Estimated by a model fitted to DFT

ML-estimated r²SCAN+rVV10 gives Fm-3m Ir(100) on I4/mmm KAgO(110) (remark: this method failed a lab check: work of separation) a work of separation per unit area of 1.09 J/m2.
ML-estimated r²SCAN+rVV10 predicts that Zn (0001)/antifluorite-structured Li₂O (111) (remark: this method failed a lab check: a work of adhesion's change between two substrates) has an interface separation energy of 0.48 J/m2.
ML-estimated r²SCAN+rVV10 predicts that a cubic Ti₂C (100)/hexagonal LaSeF (101̄0) stack (remark: this method failed a lab check: work of separation) has a work of separation per unit area of 1.13 J/m2.
ML-estimated r²SCAN+rVV10 gives a trigonal Ti₂O (0001)/C15 YNi₂ (111) stack a work of separation per unit area of 3.57 J/m2.
ML-estimated r²SCAN+rVV10 predicts that a hexagonal NbN (101̄1)/trigonal Zr₅Te₆ (101̄1) stack has a work of separation per unit area of 1.95 J/m2.
ML-estimated r²SCAN+rVV10 gives a cubic ScS (100)/cubic GaAs (110) stack (remark: this method failed a lab check: work of separation) a work of separation per unit area of 0.71 J/m2.
ML-estimated r²SCAN+rVV10 predicts that an orthorhombic IrSi (011)/orthorhombic Cu₃Ge (100) stack has a work of separation per unit area of 2.5 J/m2.
ML-estimated r²SCAN+rVV10 predicts that a tetragonal Sr₄P₂O (001)/hexagonal InGaO₃ (101̄2) stack has a work of separation per unit area of 1.11 J/m2.
ML-estimated r²SCAN+rVV10 predicts that an orthorhombic PdSi (011)/orthorhombic BaPdS₂ (010) stack (remark: this method failed a lab check: work of separation) has a work of separation per unit area of 1.48 J/m2.
ML-estimated r²SCAN+rVV10 gives Pm-3m MgAu(110) on C2/m As2Te3(201) (remark: this method failed a lab check: work of separation) a work of separation per unit area of 0.76 J/m2.
ML-estimated r²SCAN+rVV10 gives Pt3Sn(111) on SrHfO3(001) (orthorhombic perovskite structure) (remark: this method failed a lab check: a work of adhesion's change between two substrates) an interface separation energy of 1.16 J/m2.
ML-estimated r²SCAN+rVV10 gives P63/m Si3N4(10-10) on R-3 CaPdF6(01-12) a work of separation per unit area of 2.31 J/m2.
ML-estimated r²SCAN+rVV10 predicts that an orthorhombic Pd₃Te₂ (110)/hexagonal Hf₅Al₃N (0001) stack has a work of separation per unit area of 3.57 J/m2.
ML-estimated r²SCAN+rVV10 predicts that a rhombohedral Sb (011̄5)/hexagonal Re (0001) stack has a work of separation per unit area of 2.21 J/m2.
ML-estimated r²SCAN+rVV10 gives a rhombohedral NaTmS₂ (0001)/monoclinic ScTaO₄ (110) stack a work of separation per unit area of 0.56 J/m2.
ML-estimated r²SCAN+rVV10 predicts that a cubic LaSn₃ (110)/hexagonal Hf (0001) stack has a work of separation per unit area of 2.7 J/m2.
ML-estimated r²SCAN+rVV10 predicts that a trigonal Si₃N₄ (101̄0)/spinel Co₃O₄ (110) stack has a work of separation per unit area of 3.45 J/m2.
ML-estimated r²SCAN+rVV10 predicts that Pm-3n Nb3Sn(110) on P-4m2 AlInAs2(100) [zincblende (110)] (remark: this method failed a lab check: work of separation) has a work of separation per unit area of 2.62 J/m2.
ML-estimated r²SCAN+rVV10 predicts that a hexagonal Nb₅N₆ (101̄0)/CsCl-type LiTl (100) stack has a work of separation per unit area of 2.45 J/m2.
ML-estimated r²SCAN+rVV10 gives a cubic RuSi (100)/cubic RuGe (100) stack a work of separation per unit area of 4.55 J/m2.
ML-estimated r²SCAN+rVV10 predicts that C2/m Hf2Te(100) on I-42d SiO2(100) (remark: this method failed a lab check: work of separation) has a work of separation per unit area of 2.12 J/m2.
ML-estimated r²SCAN+rVV10 predicts that Cmcm ZrGe2(010) on P4/mmm MnPt(110) has a work of separation per unit area of 3.74 J/m2.
ML-estimated r²SCAN+rVV10 predicts that a bcc W (110)/half-Heusler LiZnN (110) stack (remark: this method failed a lab check: work of separation) has a work of separation per unit area of 2.85 J/m2.
ML-estimated r²SCAN+rVV10 predicts that a tetragonal Y₂BiO₂ (103)/tetragonal ZrSiS (001) stack has a work of separation per unit area of 0.76 J/m2.
ML-estimated r²SCAN+rVV10 predicts that a TiO₂ (101) (P4₂/mnm)/rhombohedral MgCN₂ (112̄0) stack has a work of separation per unit area of 0.89 J/m2.
ML-estimated r²SCAN+rVV10 gives P21/c Pd7Se2(100) on Fm-3m Co2MnSi(110) a work of separation per unit area of 3.08 J/m2.
ML-estimated r²SCAN+rVV10 predicts that Pm-3n V3Ge(110) on Fm-3m CaS(100) (remark: this method failed a lab check: work of separation) has a work of separation per unit area of 1.71 J/m2.
ML-estimated r²SCAN+rVV10 predicts that Pm-3n Cr3Si(100) on I4/m Ti4O5(100) has a work of separation per unit area of 3.23 J/m2.
ML-estimated r²SCAN+rVV10 gives a trigonal CaMg₂As₂ (0001)/tetragonal CsAgO (110) stack a work of separation per unit area of 0.85 J/m2.
ML-estimated r²SCAN+rVV10 predicts that Pnma PrScO3(100) on Pnma Sb2S3(100) has a work of separation per unit area of 0.69 J/m2.
ML-estimated r²SCAN+rVV10 predicts that a fcc Al (110)/β-PbF₂ (110) stack (remark: this method failed a lab check: work of separation) has a work of separation per unit area of 0.95 J/m2.
ML-estimated r²SCAN+rVV10 predicts that a cubic Mo₃Ga (100)/MAX-phase Zr₂InN (101̄0) stack has a work of separation per unit area of 2.7 J/m2.